Estimated by a model fitted to DFT

P-3m1 MgCl2(0001) on Fm-3m PrN(100) was studied in estimated r2SCAN+rVV10, where its work of separation equals 0.2 J/m². Within estimated r2SCAN+rVV10, Ce (111) on a Ti-ended Ti₃SiC₂ (0001) (312 MAX type) substrate (remark: this method has passed no lab check, and failed one on pairs that react) is found to have a work of separation of 2.9 J/m². Within estimated r2SCAN+rVV10, a fluorite-type NiSi₂ (111)/monoclinic MoO₂ (100) junction is found to have a work of separation of 1.6 J/m². P63/mmc Mg(0001) on 6H SiC(0001)A was studied in estimated r2SCAN+rVV10 (remark: this method failed a lab check: work of separation), where its work of separation equals 2 J/m². Within estimated r2SCAN+rVV10, a fcc Ac (100)/cubic Ir₃Ge₇ (100) junction is found to have a work of separation of 2.6 J/m². a fcc Co (110)/tetragonal CuGaSe₂ (110) junction was studied in estimated r2SCAN+rVV10 (remark: this method failed a lab check: work of separation), where its work of separation equals 1.9 J/m². an orthorhombic Cu₂SnTe₃ (121)/tetragonal Sr₄P₂O (101) junction was studied in estimated r2SCAN+rVV10 (remark: this method failed a lab check: work of separation), where its work of separation equals 1 J/m². a cubic SrHg (100)/cubic Ir (100) junction was studied in estimated r2SCAN+rVV10, where its work of separation equals 3.4 J/m².